Estimates, from a fitted model

For each compound: ML-estimated Debye temperature Θ_D [kelvins]; ML-estimated melting temperature [K]; ML-estimated formation enthalpy [eV/atom]
PtTa 302 2592 -0.65
Ni15Si4 423 1499 -0.39
Be13Tb 903 1915 -0.18
Co4EuAs2P2 327 1421 -0.66
Pt3La5 149 1466 -1.0
LuPt4P2 218 1613 -0.9
EuS3 251 1183 -1.4
RhZrGe 360 2125 -1.0